Machine-learning estimates, not calculations

| formula | method | remark | result |
|---|---|---|---|
| Fd-3m LaRh2(111) on Pm-3m LaZn(111) | estimated r2SCAN+rVV10 | - | separation work 3 J/m^2 |
| pyrite-type PdAs2(110)/tetragonal Sn(110) | estimated r2SCAN+rVV10 | - | separation work 1.5 J/m^2 |
| TiSi2(001) (Fddd)/AlB2-type YSi2(10-10) | estimated r2SCAN+rVV10 | - | separation work 2.2 J/m^2 |
| zinc-blende BeTe(100)/monoclinic Al2O3(100) | estimated r2SCAN+rVV10 | - | separation work 0.9 J/m^2 |
| hexagonal Ru(10-11)/orthorhombic RuSb2(110) | estimated r2SCAN+rVV10 | this method failed a lab check: work of separation | separation work 2.7 J/m^2 |
| cubic HoTl(110)/orthorhombic Ru2Si(100) | estimated r2SCAN+rVV10 | - | separation work 3.7 J/m^2 |
| hexagonal LaZn5(10-10)/orthorhombic HfTe5(010) | estimated r2SCAN+rVV10 | - | separation work 1.3 J/m^2 |
| hexagonal PdTe(0001)/cubic Mg2Sn(111) | estimated r2SCAN+rVV10 | this method failed a lab check: work of separation | separation work 2.1 J/m^2 |
| tetragonal AgLaOS(001)/cubic GeTe(100) | estimated r2SCAN+rVV10 | - | separation work 0.9 J/m^2 |
| cubic Ni3Ge(100)/antifluorite Ir2P(100) | estimated r2SCAN+rVV10 | - | separation work 5.5 J/m^2 |
| P42/mnm Ti2N(210) on R-3m CaCN2(01-12) | estimated r2SCAN+rVV10 | this method failed a lab check: work of separation | separation work 1.2 J/m^2 |
| B2 YAg(110)/rhombohedral Al2O3(01-12) | estimated r2SCAN+rVV10 | this method failed a lab check: work of separation | separation work 1.4 J/m^2 |
| tetragonal FePt(100)/bcc Li(110) | estimated r2SCAN+rVV10 | - | separation work 3.4 J/m^2 |
| Sr(111)/TaN-ended TaN(0001) (ε-TaN type) interface | estimated r2SCAN+rVV10 | this method has passed no lab check, and failed one on pairs that react | ideal work of separation (W_sep) 2.8 J/m^2 |
| trigonal TiTe2(0001)/rhombohedral RbHoSe2(0001) | estimated r2SCAN+rVV10 | this method failed a lab check: work of separation | separation work 0.3 J/m^2 |
| P4/mmm CuAu(101) on Fm-3m TaN(100) | estimated r2SCAN+rVV10 | - | separation work 2.2 J/m^2 |
| Fm-3m Al(110) on P4/nmm BiOI(001) | estimated r2SCAN+rVV10 | this method failed a lab check: work of separation | separation work 0.3 J/m^2 |
| orthorhombic ScSi(001)/hexagonal V2AlC(0001) | estimated r2SCAN+rVV10 | - | separation work 3.6 J/m^2 |
| Mo(110)/BN(0001) (layered boron nitride type) interface | estimated r2SCAN+rVV10 | this method failed its lab check | ideal work of separation (W_sep) 1 J/m^2 |
| P6422 TaSi2(10-10) on Fd-3m Si(110) | estimated r2SCAN+rVV10 | this method failed a lab check: work of separation | separation work 2.9 J/m^2 |
| cubic InP(110)/cubic InSb(110) | estimated r2SCAN+rVV10 | - | separation work 0.7 J/m^2 |
| hexagonal Pt2Ge(11-21)/orthorhombic PtF4(100) | estimated r2SCAN+rVV10 | this method failed a lab check: work of separation | separation work 1.4 J/m^2 |
| Cmcm Zr3AlN(001) on R-3m Sr2NI(0001) | estimated r2SCAN+rVV10 | this method failed a lab check: work of separation | separation work 0.5 J/m^2 |
| cubic NaBr(100)/rhombohedral CuFeO2(01-12) | estimated r2SCAN+rVV10 | - | separation work 0.4 J/m^2 |